Output of a DFT surrogate for possibly hypothetical materials (not simulated directly).

At the ML-r2SCAN+rVV10 level, SnNiHf [#216] (temperature: 300) shows a direction-averaged phonon thermal conductivity of the isotopically pure crystal at 300 K from the Boltzmann transport equation with r2SCAN of 22 W/(m·K).
At the ML-r²SCAN level, CdHg2BeTe4 [#121] shows a direction-averaged phonon thermal conductivity of the isotopically pure crystal at 300 K from the Boltzmann transport equation with r2SCAN of 1.1 W/(m·K).
According to ML-r2SCAN+rVV10, ZnSrCaSe3 [#62] (at a temperature of 300 K) has a kL (no isotope scattering) of 1.7 W/(m·K).
At the ML-r2SCAN+rVV10 level, TlBaAsS4 [P21/m] (at 300 K) shows a kL (no isotope scattering) of 0.5 W/(m·K).
According to ML-r²SCAN, SiAg2SnRh2S8 [#13] (at a temperature of 300 K) has a kL (no isotope scattering) of 2.6 W/(m·K).
At the ML-r²SCAN level, ordered Sr0.25Ca0.75F2 [#19] (at a temperature of 300 K) shows a kL (no isotope scattering) of 2.2 W/(m·K).
At the ML-r²SCAN level, AgB4 [Pnma] (at 300 K) shows a kL (no isotope scattering) of 11 W/(m·K).
According to ML-r2SCAN+rVV10, ordered Bi2Te1.5Se1.5 [#160] (at a temperature of 300 K) has a kL (no isotope scattering) of 1.6 W/(m·K).
At the ML-r2SCAN+U level, Ni2Co3Fe4V4ZrO25 [#2] (at a temperature of 300 K) shows a kL (no isotope scattering) of 5 W/(m·K).
At the ML-r2SCAN+U level, Sr2Na14O9 [#147] (at a temperature of 300 K) shows a kL (no isotope scattering) of 3.0 W/(m·K).
According to ML-r²SCAN, AgNa3O2 [#72] (at a temperature of 300 K) has a kL (no isotope scattering) of 4 W/(m·K).
According to ML-r²SCAN, BTaO4 [#109] (at a temperature of 300 K) has a kL (no isotope scattering) of 10 W/(m·K).
According to ML-r²SCAN, Al7LiO2N6 [#10] (at a temperature of 300 K) has a kL (no isotope scattering) of 48 W/(m·K).
According to ML-r2SCAN+rVV10, CsRbSiS3 [C2/m] (temperature: 300) has a direction-averaged phonon thermal conductivity of the isotopically pure crystal at 300 K from the Boltzmann transport equation with r2SCAN of 0.6 W/(m·K).
According to ML-r2SCAN+rVV10, In4Rb9K3Te12 [#160] (temperature: 300) has a direction-averaged phonon thermal conductivity of the isotopically pure crystal at 300 K from the Boltzmann transport equation with r2SCAN of 0.25 W/(m·K).
At the ML-r2SCAN+rVV10 level, UBa3LiS6 [#167] (at a temperature of 300 K) shows a kL (no isotope scattering) of 1.5 W/(m·K).
According to ML-r2SCAN+rVV10, Mg6AcSr4KS12 [#12] (temperature: 300) has a direction-averaged phonon thermal conductivity of the isotopically pure crystal at 300 K from the Boltzmann transport equation with r2SCAN of 2.6 W/(m·K).
At the ML-r2SCAN+rVV10 level, Sr4As2Te [#227] (at a temperature of 300 K) shows a kL (no isotope scattering) of 2.1 W/(m·K).
According to ML-r²SCAN, Ca4Zr4TiGe7O28 [P1] has a direction-averaged phonon thermal conductivity of the isotopically pure crystal at 300 K from the Boltzmann transport equation with r2SCAN of 2.0 W/(m·K).
At the ML-r²SCAN level, ordered GeSe0.5S0.5 [#26] (at a temperature of 300 K) shows a kL (no isotope scattering) of 5 W/(m·K).
According to ML-r2SCAN+U, V6Al2Mg19O28 [#146] (at a temperature of 300 K) has a kL (no isotope scattering) of 18 W/(m·K).
At the ML-r²SCAN level, TaRbF6 [#148] (at a temperature of 300 K) shows a kL (no isotope scattering) of 0.7 W/(m·K).
According to ML-r²SCAN, Sn3P8Se9O32 [#69] (temperature: 300) has a direction-averaged phonon thermal conductivity of the isotopically pure crystal at 300 K from the Boltzmann transport equation with r2SCAN of 1.0 W/(m·K).
At the ML-r²SCAN level, Be2HgS3 [Fdd2] (at 300 K) shows a kL (no isotope scattering) of 2.9 W/(m·K).
At the ML-r2SCAN+U level, V6Fe4Cu3O24 [#1] (at a temperature of 300 K) shows a kL (no isotope scattering) of 2.0 W/(m·K).
At the ML-r²SCAN level, CaBa3Sb2O9 [#2] (at a temperature of 300 K) shows a kL (no isotope scattering) of 1.1 W/(m·K).
At the ML-r2SCAN+rVV10 level, ZnMn3Se4 [#121] shows a direction-averaged phonon thermal conductivity of the isotopically pure crystal at 300 K from the Boltzmann transport equation with r2SCAN of 10 W/(m·K).
At the ML-r2SCAN+rVV10 level, ordered ScTe0.5S1.5 [#12] (at a temperature of 300 K) shows a kL (no isotope scattering) of 4 W/(m·K).
According to ML-r2SCAN+U, Mn5Ba4Rb2TeO18 [#166] (at a temperature of 300 K) has a kL (no isotope scattering) of 1.9 W/(m·K).
According to ML-r2SCAN+rVV10, Ag2MgPbS4 [I-4] (temperature: 300) has a direction-averaged phonon thermal conductivity of the isotopically pure crystal at 300 K from the Boltzmann transport equation with r2SCAN of 0.6 W/(m·K).
At the ML-r²SCAN level, HgAlAsSe [R3m] shows a direction-averaged phonon thermal conductivity of the isotopically pure crystal at 300 K from the Boltzmann transport equation with r2SCAN of 2.4 W/(m·K).
At the ML-r²SCAN level, Ag14Tl14Zr7S29 [#12] (temperature: 300) shows a direction-averaged phonon thermal conductivity of the isotopically pure crystal at 300 K from the Boltzmann transport equation with r2SCAN of 0.3 W/(m·K).